Estimates, from a fitted model

# ML-estimated highest zone-centre phonon frequency [cm⁻¹]; ML-estimated average volume per atom [Å³ per atom]
TlCu(PSe3)2 (P2/c, no. 13) is 450, 25.0
Ca2CuWO6 (I4/m, no. 87) is 870, 11.62
Na2Si3Pt3O10 is 980, 12.66
Na2CsBS3 (Pnma, no. 62) is 1000, 25.4
DyNaSe2 is 190, 25.5
NaTeOCl3 is 650, 24.6
KZn4Al3O9 is 810, 12.47
LuGa2 is 240, 19.67